These notes report only estimates from a machine-learned model of what the named methods would give, not calculations or measurements. Some random noise has been added.

For the nearest-neighbour configuration of the V_Zn defect and an extra Li atom between lattice sites in ZnTe (F-43m) (remark: all defects neutral), the defect-defect binding energy at the ML-predicted HSE06 level of theory is 3.3 eV.
Evaluating the pair binding energy (energy of the isolated neutral defects minus that of the neutral pair) for the nearest-neighbour pair of an interstitial Pt atom and interstitial Ag in α-quartz SiO2 with ML-predicted HSE06 gives 1.4 eV.
The predicted binding energy (cost of moving the two defects far apart, all species neutral) for an interstitial Cu atom and the O_S substitutional defect in adjacent positions in the WS2 (P63/mmc) lattice, using ML-predicted HSE06, is 0.5 eV.
ML-predicted HSE06 predicts the defect-defect binding energy for one F atom in place of a host O atom immediately neighbouring the Cu-on-Be substitution in BeO (P63mc) (remark: all defects neutral) to be 6.3 eV.
Note on the nearest-neighbour pair of a vacant Mo site and Li substituting for Te in monolayer MoTe2: pairing energy (isolated neutral defects minus neutral pair, positive if bound) with ML-predicted HSE06 is 1.86 eV.
The ML-predicted HSE06 data give the binding energy (cost of moving the two defects far apart, all species neutral) for the nearest-neighbour configuration of Ta substituting for Y and an extra Zn atom between lattice sites in Y2O3 as about 0.6 eV.
Property: binding energy; system: N at a site normally held by O and one Sc atom in place of a host Cu atom in adjacent positions in the Cu2O (Pn-3m) lattice (remark: all defects neutral); ML-predicted HSE06 value: 1.50 eV.
For InGaZnO4 (P2/m) containing interstitial S and a vacant In site as nearest neighbours, ML-predicted HSE06 gives the binding energy (neutral pair relative to its separate neutral parts, positive if bound) as about 6.0 eV.
ML-predicted HSE06 | the O_i defect immediately neighbouring the Hf vacancy in hafnon, HfSiO4 | neutral-pair binding energy | about 4.3 eV
[ML-predicted HSE06] The pairing energy (isolated neutral defects minus neutral pair, positive if bound) for wurtzite GaN with Cr on the Ga sublattice sitting right next to one Cr atom in an interstitial position is 2.1 eV.
For a vacant Sn site with C at a site normally held by Sn as its nearest neighbour in rutile SnO2, ML-predicted HSE06 gives the neutral-pair binding energy (positive when the pair is more stable than its separate neutral parts) as 1.52 eV.
ML-predicted HSE06 puts the association energy (energy released on pairing, with all species neutral) for the nearest-neighbour configuration of a single Bi atom replacing O and one Au atom in place of a host Ti atom in SrTiO3 (I4/mcm) at 4.2 eV.
For reference, the ML-predicted HSE06 defect binding energy (pair and separate parts all uncharged, positive means bound) for a single Ag interstitial in the first coordination shell of a single Cu atom replacing Ce in fluorite CeO2 is 4.0 eV.
